Surrogate-model predictions

MgWO4(−111)–CoAl(110) interface | ML-r2SCAN+rVV10 (remark: this method failed a lab check: a work of adhesion's change between two substrates) | separation work: 1.1 J/m^2